Machine-learning estimates, not calculations

Compound	Method	Remark	Work of separation (WoS) [J/m2]
Hf$_{5}$Ge$_{3}$(10$\bar{1}$0) covered by CoAl(110)	ML-estimated r2SCAN+rVV10	-	4.07
Cu$_{3}$NbS$_{4}$(110) covered by RuO$_{2}$(100)	ML-estimated r2SCAN+rVV10	this method failed a lab check: work of separation	1.33